Properties predicted by machine learning for materials that may not exist (not calculations).

Crystal; Space group; System; Functional; Remark; Result
VNi2Pt2; C2/m, no. 12; -; ML-r2SCAN; -; intraband plasma frequency 3.53 eV
Co2P2O7; C2/c; Co migration by the vacancy mechanism, charge: 2, path: the easiest; ML-r2SCAN on a learned potential's paths; -; migration barrier 1.17 eV
Cu3Mg2Ga; P-3m1, no. 164; -; ML-r2SCAN; -; modulus of rigidity 44.9 GPa
SrMgAlF6; Pbcn; -; ML-HSE06; -; predicted band gap Eg 2.89 eV
Sr(001) on LaAlO3(10−10) (rhombohedral perovskite structure); -; -; ML-r2SCAN+rVV10; this method failed a lab check; work of separation 0.99 J/m²
Nd2Hf3O8Cl2; Pbcn; -; ML-r2SCAN+rVV10; -; effective mass of holes 3.6 m₀
YTaIn4; P6/mmm; (10-13) surface; ML-r2SCAN; -; γ_surf 0.87 J/m²
RbErS2(0001)/Ag2ZnSiO4(010) heterojunction; -; -; ML-r2SCAN+rVV10 with HSE06 band edges; 4f levels left out; VBO (RbErS2 relative to Ag2ZnSiO4) 1.77 eV
ZrSe2; P-3m1, no. 164; substitutional Nb on the Zr site (NbZr); ML-HSE06; further charges may be stable; (0/−1) level relative to the valence band maximum 0.81 eV
CrCo2B4; Immm, no. 71; -; ML-r2SCAN; -; incompressibility 285 GPa
Lu(10-10)/MgTe2O5(001) interface; -; -; ML-r2SCAN+rVV10; this method failed a lab check; work of separation 5.88 J/m²
TiCr2/ZnO(000-1) metal-semiconductor junction; -; -; ML-r2SCAN; -; areal energy density of the interface -2.68 J/m²
LiBiSe4; P4/nbm, no. 125; substitutional N on the Se site (NSe); ML-r2SCAN+rVV10 with HSE06 band edges; further charges may be stable; (0/−1) level relative to the valence band maximum 0.12 eV
Y0.8P0.2OxNy glass (N/(N+O) = 0.11); -; -; ML-r2SCAN+rVV10; a learned potential made the glass; density 4.76 g/cc
LaOCl(001)/CaS(100) heterojunction; -; -; ML-r2SCAN+rVV10 with HSE06 band edges; -; VBO (LaOCl relative to CaS) -2.21 eV
(120) Nb2MoO6 surface; P4_2/n, no. 86; from the bulk band edges; ML-r2SCAN; -; ionization potential (IP) 4.91 eV
film of Pd(111) on PbO(001) (litharge type); -; -; ML-r2SCAN+rVV10 with HSE06 band edges; -; ΦBn 0.94 eV
(310) LiTi3N surface; Pm-3m, no. 221; -; ML-r2SCAN; -; γ_surf 2.09 J/m²
BaCu4S3(010)/NaBr(100) heterojunction; -; -; ML-r2SCAN+rVV10 with HSE06 band edges; -; VBO (BaCu4S3 relative to NaBr) 3.15 eV
BaO2(001)/RuSb2(101) interface; -; -; ML-r2SCAN+rVV10; this method failed a lab check; work of separation 0.79 J/m²
film of NiAl(110) on TiO2(101) (rutile structure); -; -; ML-r2SCAN+rVV10 with HSE06 band edges; -; ΦBn 0.39 eV
ScTiCN; R3m; -; ML-r2SCAN; -; incompressibility 230 GPa
Ca3Mg2Ti5O15; P21; Ca migration by the vacancy mechanism, charge: 2, path: the easiest; ML-r2SCAN on a learned potential's paths; -; migration barrier 1.93 eV
Sb30Se37Si8Te25 glass; -; -; ML-r2SCAN+D3; a learned potential made the glass; ΔEf -0.15 eV/atom